Estimated by a model fitted to DFT

The V_Ga-Cr_i pair in zinc-blende GaAs was studied in ML-HSE06, where its binding energy for v_Ga(-3) + Cr_i(+1) → v_Ga–Cr_i(-2) equals 1.78 eV. Within ML-HSE06, the N_C substitutional defect immediately neighbouring the Ti-on-C substitution in diamond is found to have a fixed-charge binding energy for N_C(-1) + Ti_C(0) → N_C–Ti_C(-1) of 2.67 eV. Mg-site Ge with an adjacent Mg vacancy in charge state 0 in MgO (rock-salt) was studied in ML-r2SCAN, where its rate-limiting migration barrier equals 2.46 eV. Substitutional Zr on the Hf site as a nearest neighbour of Lu substituting for Hf in polar orthorhombic HfO2 was studied in ML-estimated HSE06 (remark: shallow levels aren't counted), where its +1/0 ionization level above the VBM equals 0.46 eV. Within estimated r2SCAN, the +2 state of diffusing Mg interstitials in tetragonal ZrO2 is found to have a kinetic barrier to long-range diffusion of 2.12 eV. Substitutional B on the Ga site next to C on the Ga sublattice in β-Ga2O3 was studied in ML-estimated HSE06, where its binding energy with pair and constituents neutral equals 0.46 eV. Within ML-HSE06, the nearest-neighbour pair of Ta occupying one Al site and substitutional S on the N site in wurtzite AlN is found to have a binding energy evaluated at the conduction band's bottom of 1.56 eV. The Sc_Sn-Si_Sn pair in tetragonal rutile SnO2 was studied in estimated HSE06, where its complex binding energy, Sc_Sn(0) + Si_Sn(+1) → Sc_Sn–Si_Sn(+1) equals 0.77 eV.